Surrogate-model predictions

HfZrO4 (Pc), Cd on Hf's site next to La on Hf's site, an ordered alloy; surrogate HSE06 (remark: shallow levels aren't counted); ε(-1/-3) referenced to the valence band edge: 1.45 eV